- Sr$_4$P$_2$O (101) (I4/mmm)/Ge (111) (Fd$\bar{3}$m) stack, coincidence cell 3: ML-r2SCAN+rVV10 with HSE06 band edges valence band offset E$_v$(Sr$_4$P$_2$O) − E$_v$(Ge) -1.02 eV
- P-3m1 SrMg2Sb2(0001) on R-3m GaGeTe(0001), fit 2: ML-r2SCAN+rVV10 with HSE06 band edges valence band offset E$_v$(SrMg$_2$Sb$_2$) − E$_v$(GaGeTe) 0.69 eV
- R-3m RbNdSe2(10-14) on P63mc PbI2(0001) [4H polytype]: ML-r2SCAN+rVV10 with HSE06 band edges (remark: 4f levels left out) valence band offset E$_v$(RbNdSe$_2$) − E$_v$(PbI$_2$) 1.62 eV
- MoS$_2$ (0001) (P6$_3$/mmc)/LaBO$_3$ (100) (Pnma) stack: ML-r2SCAN+rVV10 with HSE06 band edges valence band offset E$_v$(MoS$_2$) − E$_v$(LaBO$_3$) 1.35 eV
- MgAs$_4$ (100) (P4$_1$2$_1$2)/Ga$_2$O$_3$ (100) (C2/m) stack: ML-r2SCAN+rVV10 with HSE06 band edges valence band offset E$_v$(MgAs$_4$) − E$_v$(Ga$_2$O$_3$) 3.47 eV
- Pbca ZnSb(100) on R-3m NaInSe2(01-12): ML-r2SCAN+rVV10 with HSE06 band edges valence band offset E$_v$(ZnSb) − E$_v$(NaInSe$_2$) 1.63 eV
- C2/m As2Te3(001) on P4/nmm Ba2OTe(001): ML-r2SCAN+rVV10 with HSE06 band edges valence band offset E$_v$(As$_2$Te$_3$) − E$_v$(Ba$_2$OTe) 0.41 eV
- MgBr$_2$ (0001) (P$\bar{3}$m1)/Ta$_2$O$_5$ (100) (C2/c) stack: ML-r2SCAN+rVV10 with HSE06 band edges valence band offset E$_v$(MgBr$_2$) − E$_v$(Ta$_2$O$_5$) 0.89 eV